Task: estimate the ML-r²SCAN result for Co2Au4Hf3 [C2/m].
Answer: hyperbolic window width 0.000 eV

Q: What does ML-r²SCAN give for Bi6Mg19La2C4 [P63mc]?
A: The hyperbolic window width is 0.000 eV.

Task: estimate the ML-r²SCAN result for Rh2Au2Pd5 [C2/m].
Answer: hyperbolic window width 0.000 eV

Q: What does ML-r²SCAN give for YAsIr [Imma]?
A: The hyperbolic window width is 0.000 eV.

Q: What does ML-r²SCAN+rVV10 give for Sn8Cd3Zn3YbSb13 [P4/mmm]?
A: The hyperbolic window width is 0.000 eV.

Q: What does ML-r²SCAN give for Pd18Ni3Cu5Sc2 [P2/m]?
A: The hyperbolic window width is 0.000 eV.

Q: What does ML-r²SCAN give for Mg5Y3C8 [R-3m]?
A: The hyperbolic window width is 0.050 eV.

Q: What does ML-r²SCAN give for La3AgO [I4/mcm]?
A: The hyperbolic window width is 0.000 eV.

Q: What does ML-r²SCAN give for Ni9PdBa [P63/mmc]?
A: The hyperbolic window width is 0.000 eV.

Q: What does ML-r²SCAN give for Y3Ni2Rh4 [P-1]?
A: The hyperbolic window width is 0.000 eV.

Q: What does ML-r²SCAN give for YPt14Au [P4/mmm]?
A: The hyperbolic window width is 0.000 eV.

Q: What does ML-r²SCAN+rVV10 give for Li18NdAlCd3Bi17 [Amm2]?
A: The hyperbolic window width is 0.961 eV.

Task: estimate the ML-r²SCAN result for Ag2Tc3Ga16Zn6Al [C2/m].
Answer: hyperbolic window width 0.000 eV

Task: estimate the ML-r²SCAN result for Zn4Mg6La [P-6m2].
Answer: hyperbolic window width 0.000 eV

Task: estimate the ML-r²SCAN result for In3Ag4NiSr2 [P-3m1].
Answer: hyperbolic window width 0.000 eV

Task: estimate the ML-r²SCAN result for SnGa5Zr6 [Immm].
Answer: hyperbolic window width 0.000 eV

Task: estimate the ML-r²SCAN result for Pt12RuAg3Zn3 [C2/m].
Answer: hyperbolic window width 0.000 eV

Task: estimate the ML-r²SCAN result for Cr2CoV3 [P4/mmm].
Answer: hyperbolic window width 0.000 eV

Q: What does ML-r²SCAN give for Ti4FeSi2PdRu [C222]?
A: The hyperbolic window width is 0.000 eV.

Q: What does ML-r²SCAN give for LuGa2 [Imma]?
A: The hyperbolic window width is 0.000 eV.

Task: estimate the ML-r²SCAN result for AlCo2Mg5 [Pbam].
Answer: hyperbolic window width 0.000 eV

Q: What does ML-r²SCAN give for CaAuGe2 [Cmcm]?
A: The hyperbolic window width is 0.000 eV.

Task: estimate the ML-r²SCAN result for CaPd6P4 [P-6m2].
Answer: hyperbolic window width 0.000 eV

Task: estimate the ML-r²SCAN result for SnAl4Au3Ca2 [P-4m2].
Answer: hyperbolic window width 0.000 eV